## rhombohedral HfTaAgTe2Se2 in R3
ML-r2SCAN+rVV10 results
shear modulus: 23.4 GPa

## orthorhombic SnCaBi in Pnma
ML-r²SCAN results
shear modulus: 13.9 GPa

## orthorhombic sodium tetrathioarsenate (Na3AsS4) in Pmn2_1
ML-r2SCAN+rVV10 results
shear modulus: 7.5 GPa

## orthorhombic Cs2P2O4 in Pbam
ML-r²SCAN results
shear modulus: 8.2 GPa

## cubic LaSiBP in F-43m
ML-r²SCAN results
shear modulus: 40.6 GPa

## monoclinic Li4ZnGe2Te3S4 in Cc
ML-r2SCAN+rVV10 results
shear modulus: 16.1 GPa

## orthorhombic LiHB in Pbam
ML-r²SCAN results
shear modulus: 37.6 GPa

## hexagonal B2Ge2N in P6_3/mmc
ML-GGA-PBEsol results
shear modulus: 76 GPa